Estimates, from a fitted model

Table. ML-estimated incompressibility [gigapascals].
FeW: 288
SrCu2: 48.9
Cu8 Hf3 Sc1: 130
MnPO3: 98
Al1 Co1 O3: 237
RbAl0.3Lu0.7H4: 26.6
Ce1 O1 P1: 101
Cu1 Sb1: 71
Y2Cu: 53
Zr0.27Sc0.73F3.5: 73
Pt2 Ti1: 218
F1 K5 O16 Si4 Sm4: 91
Dy1 Ge2 Hf1 Ru2: 156
Zn0.89Fe0.11Se: 61
Al1 C1 Mo1: 196
Au3 Ni9 Pt3 Y5: 145
rubidium triiodide (RbI3): 6.3
Ge13 Si2: 77
Cr6 Ru16 Sn7: 210
Mo0.18W0.82Se2: 49.2
Y0.6V0.4: 59
Mg1 O5 P1 Y1: 115
La0.4Pr0.6: 28.6
Er2 O1 Se2: 87
monoclinic La2 O11 S4 (C2/c, No. 15): 39.2
Ag1 Ti4: 111
B3 Ti2: 235
C2 Pt3: 225
Ga1 Li1 Se6 Si2: 32.8
Nb3Ga0.4Sn0.6: 173
Rb2FeH8S2O12: 27.1
Sb6 Sn1 Te10: 34.7